Machine-learning estimates for real and hypothetical materials (not calculations)

In2AsP(001)/HfSn interface | ML-r2SCAN with HSE06 band edges (remark: this method failed a lab check) | φ_Bn: -0.12 eV
Ca3TeS2 (P-3m1, No. 164), native Ca interstitial (Ca_i), at the defect's most favorable μ limit | ML-r2SCAN with HSE06 band edges (remark: further charges may be stable) | formation energy (E_F = E_g/2): 2.42 eV